Task: estimate the ML-r2SCAN with HSE06's shift result for amorphous Ba43Au39B10Na8 oxide (remark: a learned potential made the glass; this method failed a lab check).
Answer: predicted Tauc gap 3.37 eV

Task: estimate the ML-rev-vdW-DF2 result for Sc4P3 (space group R-3m).
Answer: energy of formation -1.36 eV/atom

Task: estimate the ML-r²SCAN result for Fe78B6Co11Zr5 glass (remark: a learned potential made the glass).
Answer: formation energy 0.08 eV/atom

Q: What does ML-r²SCAN give for Na2CuZr4O10 (space group R-3)?
A: The bulk modulus is 118 GPa.

Q: What does ML-r2SCAN+rVV10 give for tetragonal TaAs (103) on top of cubic Ir (100) (remark: this method failed a lab check)?
A: The work of separation is 3.79 J/m².

Q: What does ML-r²SCAN give for Li6CaTe4 (space group P4_2/nmc)?
A: The electronic permittivity is 4.85.

Task: estimate the ML-r2SCAN+rVV10 result for the Ba8MgSb3H9(111) surface (space group Pmc2_1).
Answer: ionization energy 3.00 eV

Task: estimate the ML-r²SCAN result for the HfTi2(11-21) surface (space group P6/mmm).
Answer: work function 3.48 eV

Q: What does ML-r2SCAN with HSE06's shift give for 80TiO2–20HfO2 glass (mol%) (remark: a learned potential made the glass; this method failed a lab check)?
A: The predicted Tauc gap is 4.07 eV.

Task: estimate the ML-r²SCAN result for the Co2PtSi(110) surface (space group F-43m).
Answer: work function 4.93 eV

Q: What does ML-RPBE give for the Mg6Ni(100) surface (space group Cmcm)?
A: The adsorption energy of CO by RPBE is -0.67 eV.

Q: What does ML-r2SCAN and r2SCAN+rVV10 give for AgBTe2 (space group I-42d)?
A: The electronic permittivity is 10.1.